compound, space group, system, method, E_vac − E_VBM [eV]
SnGe₈Se₄F₁₂(011) slab, P2₁/c, -, ML-r2SCAN+D4, 5.93
BaGaSiH(0001) slab, P3m1, -, ML-DFT-r2SCAN, 2.23
AgSbSiO₅(100) slab, Pnna, -, ML-DFT-r2SCAN, 6.31
FeRe2O4, Fd-3m, (100) surface, ML-r2SCAN+U, 4.41
Ac6Mn3InNi4O21, P3, (10-11) surface, ML-r2SCAN+U, 4.77
Tl₂Hg₂ZnS₄(130) slab, Ibam, -, ML-r2SCAN+rVV10, 5.25
Ag7GaNb2O10, P-1, (01-1) surface, ML-DFT-r2SCAN, 5.57
K2BaTe4SO13, Cm, (010) surface, ML-DFT-r2SCAN, 6.10
MgCd₂Se₂S(100) slab, Cmc2₁, -, ML-r2SCAN+rVV10, 6.48
H₂HfO₃(101) slab, Pnma, -, ML-r2SCAN+rVV10, 6.61
CaCu₂AuTc₄O₁₂(101) slab, Immm, -, ML-r2SCAN+U, 4.87
La3NbV3O10, R-3m, (0001) surface, ML-r2SCAN+rVV10, 2.82
Ca2FeSi2O7, P1, (11-1) surface, ML-DFT-r2SCAN, 3.65
Mo₂SiO₄(010) slab, Fddd, -, ML-DFT-r2SCAN, 4.88
MgV₂O₆(202̄1) slab, P3̄, -, ML-DFT-r2SCAN, 8.28
Sr₈Ge₃Ta₄O₂₄(101̄1) slab, P3̄m1, -, ML-DFT-r2SCAN, 5.39
RbSbO₂(010) slab, C2/c, -, ML-DFT-r2SCAN, 3.82
BeB16C3Se8N16, I4/mmm, (101) surface, ML-r2SCAN+rVV10, 5.62
Zn₄Cd₃Ag₂SnSe₈S₂(100) slab, Cmc2₁, -, ML-DFT-r2SCAN, 5.78
BaAs, Immm, (011) surface, ML-DFT-r2SCAN, 2.22
Al3CrO6, R3, (11-23) surface, ML-DFT-r2SCAN, 5.57
BaCdS₂(112) slab, I4/mcm, -, ML-r2SCAN+rVV10, 5.20
CsVN₂(100) slab, I4̄2d, -, ML-r2SCAN+rVV10, 2.91
CsHgAsSe₃(110) slab, P2₁/c, -, ML-DFT-r2SCAN, 4.78